AlAs₀.₇₅P₀.₂₅/Al₀.₆₂₅Ga₀.₃₇₅As interface grown on GaAs(001) by ML-HSE06 + SOC (remark: this method failed a lab check) -> Ev(AlAs₀.₇₅P₀.₂₅) - Ev(Al₀.₆₂₅Ga₀.₃₇₅As) -0.32 eV
In₀.₆₈₇₅Ga₀.₃₁₂₅As/In₀.₆₂₅Al₀.₃₇₅As₀.₈₁₂₅P₀.₁₈₇₅ interface grown on In₀.₇₅Al₀.₂₅As(001) by ML-HSE06 + SOC (remark: this method failed a lab check) -> Ev(In₀.₆₈₇₅Ga₀.₃₁₂₅As) - Ev(In₀.₆₂₅Al₀.₃₇₅As₀.₈₁₂₅P₀.₁₈₇₅) 0.21 eV
GaSb/GaAs₀.₅₆₂₅P₀.₄₃₇₅ interface grown on GaSb(001) by ML-HSE06 + SOC (remark: this method failed a lab check) -> Ev(GaSb) - Ev(GaAs₀.₅₆₂₅P₀.₄₃₇₅) 0.29 eV
AlAs₀.₄₃₇₅P₀.₅₆₂₅/Zn₀.₅Mg₀.₅S₀.₈₇₅Se₀.₁₂₅ interface grown on GaAs(001) by ML-HSE06 + SOC (remark: this method failed a lab check) -> Ev(AlAs₀.₄₃₇₅P₀.₅₆₂₅) - Ev(Zn₀.₅Mg₀.₅S₀.₈₇₅Se₀.₁₂₅) 1.25 eV
Hg₀.₅₆₂₅Zn₀.₄₃₇₅S/MgSe interface grown on InP(001) by ML-HSE06 + SOC (remark: this method failed a lab check) -> Ev(Hg₀.₅₆₂₅Zn₀.₄₃₇₅S) - Ev(MgSe) 0.75 eV
In₀.₉₃₇₅Ga₀.₀₆₂₅As₀.₃₇₅P₀.₆₂₅/In₀.₆₂₅Al₀.₃₇₅As interface grown on InP(001) by ML-HSE06 + SOC (remark: this method failed a lab check) -> Ev(In₀.₉₃₇₅Ga₀.₀₆₂₅As₀.₃₇₅P₀.₆₂₅) - Ev(In₀.₆₂₅Al₀.₃₇₅As) -0.06 eV
Al₀.₁₂₅Ga₀.₈₇₅N/In₀.₁₈₇₅Ga₀.₈₁₂₅N interface grown on AlN(0001) by ML-HSE06 + SOC (remark: this method failed a lab check) -> Ev(Al₀.₁₂₅Ga₀.₈₇₅N) - Ev(In₀.₁₈₇₅Ga₀.₈₁₂₅N) -0.41 eV
CdS/In₀.₂₅Ga₀.₇₅As interface grown on InAs(001) by ML-HSE06 + SOC (remark: this method failed a lab check) -> Ev(CdS) - Ev(In₀.₂₅Ga₀.₇₅As) -1.39 eV
ZnS0.3125Se0.6875/Ge on InAs(001) by ML-HSE06 + SOC (remark: this method failed a lab check) -> Ev(ZnS₀.₃₁₂₅Se₀.₆₈₇₅) - Ev(Ge) -1.37 eV
InAs/Cd₀.₅Mg₀.₅S₀.₄₃₇₅Se₀.₅₆₂₅ interface grown on Ge(110) by ML-HSE06 + SOC (remark: this method failed a lab check) -> Ev(InAs) - Ev(Cd₀.₅Mg₀.₅S₀.₄₃₇₅Se₀.₅₆₂₅) 1.73 eV
ZnS₀.₁₈₇₅Te₀.₈₁₂₅/In₀.₈₇₅Al₀.₁₂₅P interface grown on InP(001) by ML-HSE06 + SOC (remark: this method failed a lab check) -> Ev(ZnS₀.₁₈₇₅Te₀.₈₁₂₅) - Ev(In₀.₈₇₅Al₀.₁₂₅P) 0.40 eV
In₀.₈₇₅Ga₀.₁₂₅P/In₀.₇₅Ga₀.₂₅P interface grown on In₀.₄₃₇₅Ga₀.₅₆₂₅P(001) by ML-HSE06 + SOC (remark: this method failed a lab check) -> Ev(In₀.₈₇₅Ga₀.₁₂₅P) - Ev(In₀.₇₅Ga₀.₂₅P) 0.05 eV
In₀.₂₅Ga₀.₇₅As/Ge interface grown on GaAs(110) by ML-HSE06 + SOC (remark: this method failed a lab check) -> Ev(In₀.₂₅Ga₀.₇₅As) - Ev(Ge) -0.43 eV
GaSb/AlAs₀.₈₇₅Sb₀.₁₂₅ interface grown on InAs(001) by ML-HSE06 + SOC (remark: this method failed a lab check) -> Ev(GaSb) - Ev(AlAs₀.₈₇₅Sb₀.₁₂₅) 0.74 eV
In₀.₄₃₇₅Ga₀.₅₆₂₅As/Cd₀.₄₃₇₅Mg₀.₅₆₂₅S₀.₈₁₂₅Se₀.₁₈₇₅ interface grown on GaAs(001) by ML-HSE06 + SOC (remark: this method failed a lab check) -> Ev(In₀.₄₃₇₅Ga₀.₅₆₂₅As) - Ev(Cd₀.₄₃₇₅Mg₀.₅₆₂₅S₀.₈₁₂₅Se₀.₁₈₇₅) 1.87 eV
Si/Ge₀.₉₆₈₇₅Sn₀.₀₃₁₂₅ interface grown on Ge(001) by ML-HSE06 + SOC (remark: this method failed a lab check) -> Ev(Si) - Ev(Ge₀.₉₆₈₇₅Sn₀.₀₃₁₂₅) -0.59 eV
Cd0.75Mg0.25S/CdS on Si0.75Ge0.25(001) by ML-HSE06 + SOC (remark: this method failed a lab check) -> Ev(Cd₀.₇₅Mg₀.₂₅S) - Ev(CdS) -0.19 eV
In0.4375Ga0.5625As/Cd0.125Mg0.875S on InP(001) by ML-HSE06 + SOC (remark: this method failed a lab check) -> Ev(In₀.₄₃₇₅Ga₀.₅₆₂₅As) - Ev(Cd₀.₁₂₅Mg₀.₈₇₅S) 2.09 eV
In₀.₆₂₅Ga₀.₃₇₅As/HgTe interface grown on GaAs(001) by ML-HSE06 + SOC (remark: this method failed a lab check) -> Ev(In₀.₆₂₅Ga₀.₃₇₅As) - Ev(HgTe) -0.78 eV
Si0.75Ge0.25/Si0.5625Ge0.4375 on Si(110) by ML-HSE06 + SOC (remark: this method failed a lab check) -> Ev(Si₀.₇₅Ge₀.₂₅) - Ev(Si₀.₅₆₂₅Ge₀.₄₃₇₅) -0.20 eV
In0.125Al0.875As/In0.375Al0.5Ga0.125P0.9375Sb0.0625 on GaAs(110) by ML-HSE06 + SOC (remark: this method failed a lab check) -> Ev(In₀.₁₂₅Al₀.₈₇₅As) - Ev(In₀.₃₇₅Al₀.₅Ga₀.₁₂₅P₀.₉₃₇₅Sb₀.₀₆₂₅) 0.10 eV
Ge/Si0.5625Ge0.4375 on GaAs(001) by ML-HSE06 + SOC (remark: this method failed a lab check) -> Ev(Ge) - Ev(Si₀.₅₆₂₅Ge₀.₄₃₇₅) 0.38 eV
GaAs/Hg₀.₆₈₇₅Mg₀.₃₁₂₅S₀.₆₈₇₅Se₀.₃₁₂₅ interface grown on InP(001) by ML-HSE06 + SOC (remark: this method failed a lab check) -> Ev(GaAs) - Ev(Hg₀.₆₈₇₅Mg₀.₃₁₂₅S₀.₆₈₇₅Se₀.₃₁₂₅) 0.92 eV
In0.5Ga0.5As/Al0.0625Ga0.9375As on GaAs(001) by ML-HSE06 + SOC (remark: this method failed a lab check) -> Ev(In₀.₅Ga₀.₅As) - Ev(Al₀.₀₆₂₅Ga₀.₉₃₇₅As) 0.22 eV